Machine-learning estimates for materials that may not exist (not simulated directly).

Crystal & Symmetry & Case & Functional & Remark & Result \\
\hline
Fe3(OH)9·H2O & R3 & - & ML-r²SCAN+U & - & predicted VBM–CBM gap 2.66 eV \\
CaGaO(BO3) & Ccc2 & C on O's site & ML-HSE & further charges may be stable & (0/-) CTL above the VBM 3.85 eV \\
a-Hf–Zr–B–O–N (16.7 at.% Hf, 10.7 at.% Zr, 9.6 at.% B, 50.4 at.% O and 12.6 at.% N) & - & - & ML-r²SCAN with HSE06's shift & a learned potential made the glass; this method failed a lab check & predicted E$_{Tauc}$ 3.97 eV \\
Sr$_2$CaInN & P4/mmm & v$_{N}^{0}$ defect, N-rich growth conditions & ML-r²SCAN+rVV10 & - & defect formation enthalpy ΔH$_f$ 1.79 eV \\